In<sub>0.875</sub>Al<sub>0.125</sub>As<sub>0.0625</sub>P<sub>0.9375</sub>/InP<sub>0.75</sub>As<sub>0.25</sub> heterojunction, strained to InP (001) by ML-HSE06+SOC (remark: this method failed a lab check) → conduction band offset E<sub>c</sub>(second layer) − E<sub>c</sub>(first layer) -0.26 eV
In0.25Ga0.75As/GaAs0.625P0.375 on GaAs(110) by ML-HSE06+SOC (remark: this method failed a lab check) → conduction band offset E<sub>c</sub>(second layer) − E<sub>c</sub>(first layer) 0.31 eV
AlSb<sub>0.1875</sub>As<sub>0.8125</sub>/Ga<sub>0.75</sub>In<sub>0.25</sub>As heterojunction, strained to GaAs (001) by ML-HSE06+SOC (remark: this method failed a lab check) → conduction band offset E<sub>c</sub>(second layer) − E<sub>c</sub>(first layer) -0.27 eV
Al<sub>0.4375</sub>Ga<sub>0.5625</sub>As<sub>0.75</sub>P<sub>0.25</sub>/Ge heterojunction, strained to GaAs (001) by ML-HSE06+SOC (remark: this method failed a lab check) → conduction band offset E<sub>c</sub>(second layer) − E<sub>c</sub>(first layer) -0.19 eV
GaP/GaSb<sub>0.125</sub>P<sub>0.875</sub> heterojunction, strained to GaP (001) by ML-HSE06+SOC (remark: this method failed a lab check) → conduction band offset E<sub>c</sub>(second layer) − E<sub>c</sub>(first layer) -0.11 eV
In<sub>0.125</sub>Al<sub>0.1875</sub>Ga<sub>0.6875</sub>P/Al<sub>0.625</sub>Ga<sub>0.375</sub>As<sub>0.125</sub>P<sub>0.875</sub> heterojunction, strained to GaAs<sub>0.3125</sub>P<sub>0.6875</sub> (001) by ML-HSE06+SOC (remark: this method failed a lab check) → conduction band offset E<sub>c</sub>(second layer) − E<sub>c</sub>(first layer) -0.25 eV
In<sub>0.25</sub>Ga<sub>0.75</sub>As<sub>0.6875</sub>Sb<sub>0.3125</sub>/In<sub>0.1875</sub>Al<sub>0.8125</sub>As<sub>0.6875</sub>Sb<sub>0.3125</sub> heterojunction, strained to In<sub>0.25</sub>Al<sub>0.75</sub>As (001) by ML-HSE06+SOC (remark: this method failed a lab check) → conduction band offset E<sub>c</sub>(second layer) − E<sub>c</sub>(first layer) 0.50 eV
Zn0.4375Cd0.5625Se/Cd0.3125Mg0.6875S0.0625Se0.9375 on GaAs(001) by ML-HSE06+SOC (remark: this method failed a lab check) → conduction band offset E<sub>c</sub>(second layer) − E<sub>c</sub>(first layer) 0.51 eV
In<sub>0.6875</sub>Al<sub>0.25</sub>Ga<sub>0.0625</sub>As/Al<sub>0.125</sub>In<sub>0.875</sub>As heterojunction, strained to InP (001) by ML-HSE06+SOC (remark: this method failed a lab check) → conduction band offset E<sub>c</sub>(second layer) − E<sub>c</sub>(first layer) -0.18 eV
Ga<sub>0.5625</sub>Al<sub>0.4375</sub>As/Ge<sub>0.59375</sub>Si<sub>0.40625</sub> heterojunction, strained to Ge (110) by ML-HSE06+SOC (remark: this method failed a lab check) → conduction band offset E<sub>c</sub>(second layer) − E<sub>c</sub>(first layer) -0.40 eV
Ga<sub>0.25</sub>In<sub>0.75</sub>As/Ga<sub>0.625</sub>Al<sub>0.375</sub>Sb heterojunction, strained to In<sub>0.553</sub>Ga<sub>0.447</sub>As (110) by ML-HSE06+SOC (remark: this method failed a lab check) → conduction band offset E<sub>c</sub>(second layer) − E<sub>c</sub>(first layer) 0.86 eV
GaAs/Hg0.25Mg0.75S0.3125Se0.6875 on Al0.5Ga0.5As0.25Sb0.75(001) by ML-HSE06+SOC (remark: this method failed a lab check) → conduction band offset E<sub>c</sub>(second layer) − E<sub>c</sub>(first layer) 0.28 eV
In<sub>0.375</sub>Al<sub>0.625</sub>As<sub>0.8125</sub>P<sub>0.1875</sub>/Mg<sub>0.75</sub>Zn<sub>0.25</sub>Se heterojunction, strained to InAs (001) by ML-HSE06+SOC (remark: this method failed a lab check) → conduction band offset E<sub>c</sub>(second layer) − E<sub>c</sub>(first layer) 0.19 eV
Hg<sub>0.375</sub>Cd<sub>0.25</sub>Mg<sub>0.375</sub>S/MgS<sub>0.25</sub>Se<sub>0.5625</sub>Te<sub>0.1875</sub> heterojunction, strained to InP (110) by ML-HSE06+SOC (remark: this method failed a lab check) → conduction band offset E<sub>c</sub>(second layer) − E<sub>c</sub>(first layer) 1.34 eV
In0.9375Ga0.0625As/Al0.5Ga0.5As0.5625Sb0.4375 on InAs(001) by ML-HSE06+SOC (remark: this method failed a lab check) → conduction band offset E<sub>c</sub>(second layer) − E<sub>c</sub>(first layer) 0.94 eV
Cd<sub>0.75</sub>Zn<sub>0.25</sub>Se/Mg<sub>0.875</sub>Hg<sub>0.125</sub>Se heterojunction, strained to InP (001) by ML-HSE06+SOC (remark: this method failed a lab check) → conduction band offset E<sub>c</sub>(second layer) − E<sub>c</sub>(first layer) 0.62 eV
Cd<sub>0.625</sub>Zn<sub>0.375</sub>Se/Ga<sub>0.125</sub>In<sub>0.875</sub>As heterojunction, strained to InP (001) by ML-HSE06+SOC (remark: this method failed a lab check) → conduction band offset E<sub>c</sub>(second layer) − E<sub>c</sub>(first layer) -0.34 eV
Ga<sub>0.4375</sub>In<sub>0.5625</sub>As/Ga<sub>0.5625</sub>Al<sub>0.4375</sub>Sb heterojunction, strained to GaSb (001) by ML-HSE06+SOC (remark: this method failed a lab check) → conduction band offset E<sub>c</sub>(second layer) − E<sub>c</sub>(first layer) 1.21 eV
Si0.90625Ge0.03125Sn0.0625/Si0.78125Ge0.21875 on Si(110) by ML-HSE06+SOC (remark: this method failed a lab check) → conduction band offset E<sub>c</sub>(second layer) − E<sub>c</sub>(first layer) 0.13 eV
Ga<sub>0.0625</sub>In<sub>0.9375</sub>As/Mg<sub>0.6875</sub>Zn<sub>0.3125</sub>Te heterojunction, strained to GaSb (001) by ML-HSE06+SOC (remark: this method failed a lab check) → conduction band offset E<sub>c</sub>(second layer) − E<sub>c</sub>(first layer) 1.72 eV
Si0.28125Ge0.71875/Si0.59375Ge0.28125Sn0.125 on Ge(110) by ML-HSE06+SOC (remark: this method failed a lab check) → conduction band offset E<sub>c</sub>(second layer) − E<sub>c</sub>(first layer) -0.15 eV
In<sub>0.6875</sub>Ga<sub>0.3125</sub>As<sub>0.75</sub>P<sub>0.25</sub>/In<sub>0.75</sub>Al<sub>0.25</sub>As<sub>0.6875</sub>Sb<sub>0.3125</sub> heterojunction, strained to In<sub>0.125</sub>Ga<sub>0.875</sub>As (110) by ML-HSE06+SOC (remark: this method failed a lab check) → conduction band offset E<sub>c</sub>(second layer) − E<sub>c</sub>(first layer) 0.08 eV
AlP<sub>0.0625</sub>As<sub>0.9375</sub>/Al<sub>0.9375</sub>Ga<sub>0.0625</sub>As<sub>0.8125</sub>P<sub>0.1875</sub> heterojunction, strained to GaP<sub>0.5</sub>Sb<sub>0.5</sub> (001) by ML-HSE06+SOC (remark: this method failed a lab check) → conduction band offset E<sub>c</sub>(second layer) − E<sub>c</sub>(first layer) -0.05 eV
GaP<sub>0.125</sub>As<sub>0.875</sub>/Ga<sub>0.75</sub>In<sub>0.25</sub>As heterojunction, strained to GaAs (001) by ML-HSE06+SOC (remark: this method failed a lab check) → conduction band offset E<sub>c</sub>(second layer) − E<sub>c</sub>(first layer) -0.31 eV